* Tl2CN2 in P-1, N vacancy: ML-r2SCAN with HSE06 band edges (remark: further charges may be stable) (+/0) charge transition level above the VBM 1.57 eV